ML estimates for real and hypothetical materials (not calculations)

Compound  Space group  Case  Theory  Remark  Result
PbTiO₃/Sr₀.₅Ca₀.₅TiO₃, pseudomorphic on LaGaO₃(001)  -  -  an ML model of a dielectric-dependent hybrid with spin–orbit coupling  this method failed a lab check  valence band discontinuity ΔEv (positive if higher in PbTiO₃) 1.10 eV
Zn10Te3SeS6  C2  -  ML-r2SCANh  -  static dielectric constant 9.1
ZnCdSe (Zn fraction 0.375)/SiGe (Ge fraction 0.5), pseudomorphic on InP(110)  -  -  ML-HSE06 with spin–orbit coupling  this method failed a lab check  conduction band discontinuity ΔEc (positive if higher in Si₀.₅Ge₀.₅) -0.02 eV
SrY₂Ag₅  Immm, no. 71  -  ML-r²SCAN  -  predicted VBM–CBM gap 0.00 eV
Sr₂Pd₄CuSi₃  P4̄m2, no. 115  -  ML-HSE06  -  predicted VBM–CBM gap 0.00 eV
Ti₂Au₆Al  P4₂/mnm, no. 136  -  ML-r²SCAN  -  shear modulus 41.9 GPa
Al₀.₅₆Mg₀.₄₄O₁.₂₈ glass  -  -  ML-r2SCAN with HSE06's shift  a learned potential made the glass; this method failed a lab check  predicted optical band gap (Tauc) 4.90 eV
CsReOF6  P21/c  -  ML-HSE06  -  predicted VBM–CBM gap 5.09 eV
β-(Al₀.₃₇₅Ga₀.₆₂₅)₂O₃/β-(Al₀.₆₂₅Ga₀.₃₇₅)₂O₃, pseudomorphic on β-In₀.₂₅Ga₁.₇₅O₃(001)  -  -  an ML model of a dielectric-dependent hybrid with spin–orbit coupling  this method failed a lab check  conduction band discontinuity ΔEc (positive if higher in β-Al₁.₂₅Ga₀.₇₅O₃) 0.44 eV
Al₀.₅₁Si₀.₃₈La₀.₁₁O₁.₆₉ glass  -  -  ML-r2SCAN+rVV10  a learned potential made the glass  density (d) 3.22 g/cm3
largely disordered Ir₃La/a-Al₂O₃ interface  -  -  ML-r²SCAN  a learned potential made the glass  work per unit area to separate the interface without relaxation 2.79 J/m²
amorphous SiO₂/HfO₂ with a dipole layer of W oxide (3.6×10¹⁴ cations/cm²)  -  -  ML-r²SCAN  a learned potential made the glass; this method failed a lab check; the HfO2 is largely crystalline  threshold-voltage change (ΔVTH) -0.222 V
Rh₄Ge₃Si  Pm, no. 6  -  ML-r²SCAN  -  predicted VBM–CBM gap 0.00 eV
Pd(111) on top of BiNbO₄(100)  -  -  ML-r2SCAN+rVV10  this method failed a lab check  work of interfacial separation 1.19 J/m²
Sc₃Ga₂Al  Cmmm, no. 65  -  ML-r²SCAN  -  incompressibility 83 GPa
A15 W  -  Y as a dilute alloying solute  ML-r²SCAN  -  heat of solution ΔH_sol from the pure element 2.91 eV
Si₀.₁₈₇₅Ge₀.₇₅Sn₀.₀₆₂₅/SiGe (Ge fraction 0.0625), pseudomorphic on Ge(001)  -  -  ML-HSE06 with spin–orbit coupling  this method failed a lab check  conduction band discontinuity ΔEc (positive if higher in Si₀.₉₃₇₅Ge₀.₀₆₂₅) -0.76 eV
BaHgS2  I4/mcm  -  ML-r2SCAN+rVV10  -  E_form -1.35 eV atom⁻¹
Y4Ni2CuZn  R-3m  -  ML-r²SCAN  -  Drude plasma frequency 4.52 eV
Sr₄Ca₆Al₅Ga₄  I4/mmm, no. 139  -  ML-r²SCAN  -  E_form -0.35 eV atom⁻¹
La₃CoGa₃Fe₂  P1̄, no. 2  -  ML-r²SCAN  -  Drude plasma frequency 1.76 eV
HfCr₃  R3̄m, no. 166  -  ML-r²SCAN  -  predicted VBM–CBM gap 0.00 eV
TiIr₃/ZnSe(001) interface  -  -  ML-r2SCAN with HSE06 band edges  this method failed a lab check  n-type barrier height 1.34 eV
In0.5Ga0.5As/AlP on GaAs(001)  -  -  ML-HSE06 with spin–orbit coupling  this method failed a lab check  conduction band discontinuity ΔEc (positive if higher in AlP) 0.04 eV
Y₁₆Mg₇CdAs₁₆  Pnnm, no. 58  -  ML-r²SCAN  -  predicted VBM–CBM gap 0.00 eV
Mg3BeS4  P-43m  (111) surface  ML-r²SCAN  -  ionization potential (IP) 6.04 eV
BaSi6 on diamond(110)  -  -  ML-r2SCAN with HSE06 band edges  this method failed a lab check  n-type barrier height 4.22 eV
Mg₂In₃Ga₂  P1̄, no. 2  -  ML-r²SCAN  -  Drude plasma frequency 6.56 eV
Cu3Au(111) on ZrO2(−111) (baddeleyite structure)  -  -  ML-r2SCAN+rVV10 with HSE06 band edges  -  n-type barrier height 1.62 eV
Rh(111) coating on SnO₂(101)  -  -  ML-r2SCAN+rVV10 with HSE06 band edges  -  n-type barrier height 0.33 eV
1L Sb₂Te₃ on a Ca₂N electrode  -  -  ML-r2SCAN+rVV10 with HSE06 band edges  this method failed a lab check  n-type barrier height -0.28 eV
1L PbI₂ on a TiS₂ electrode  -  -  ML-r2SCAN+rVV10  -  energy per unit area to separate the interface into unrelaxed slabs 0.20 J/m²